ML-r2SCAN predicts that Rb4Au3Br [Im-3m] has a high-frequency dielectric constant ε∞ (r2SCAN) of 4.6.
ML-r2SCAN gives SmCdB5O10 [P21/c] an electronic dielectric constant of 3.2.
ML-r²SCAN+U and HSE06 predicts that Cs3Sr2PuO6 [R3] has an electronic dielectric constant of 3.5.
ML-r2SCAN predicts that Cs2BeSe2 [Cmmm] has a high-frequency dielectric constant ε∞ (r2SCAN) of 3.3.